Estimates, from a fitted model

Columns: ML-estimated lattice component of the thermal conductivity [W/m·K]; ML-estimated shear modulus [gigapascals]
Ag2HgO4Sn, 2.89 19.3
SiAg2HgTe4, 0.333 13.2
CuSbSn2, 2.54 27.4
CeNi1.68As2Pt0.04, 3.58 52
Cd0.0255Ni0.8245CoSb, 3.18 61
GaSb0.47As0.53, 14.4 39.8
NbPdSb2, 3.10 47.8
Ge2STe [R3m], 1.19 14.7